Estimates from a network trained on simulations for real and hypothetical materials (not first-principles results):

ML-r2SCAN+rVV10 with HSE06 band edges run on Os(0001) on Ga2O3(11−20) (corundum structure) finished: n-type Schottky barrier height = 1.14 eV
ML-r2SCAN+rVV10 with HSE06 band edges run on LiNbO3(11−20) covered by K(110) finished: n-type Schottky barrier height = 0.27 eV
ML-r2SCAN+rVV10 with HSE06 band edges run on baddeleyite-type ZrO2(001) covered by TiN(001) finished: n-type Schottky barrier height = 0.87 eV
ML-r2SCAN+rVV10 with HSE06 band edges run on rutile-type GeO2(110) covered by NiAl(110) finished: n-type Schottky barrier height = 0.68 eV